Calculated results with some random noise added

Formula	Case	Theory	Binding energy (positive if they attract) (between neutral defects) [eV]
baddeleyite-type HfO₂	Lu_{Hf}–Y_{Hf} complex	approximate HSE06	1.06